Estimates for ideal, clean interfaces

| Compound | Theory | Work of separation [J/m²] |
|---|---|---|
| P42/mnm RuO2(100) on Pmmn Ag3Sn(021) | estimated r2SCAN+rVV10 | 1.34 |